A fitted model's guesses (not first-principles results)

crystal  symmetry  theory  electron effective mass [electron masses]
Hf6TiB6O23  C2/c  ML-r2SCAN  15.2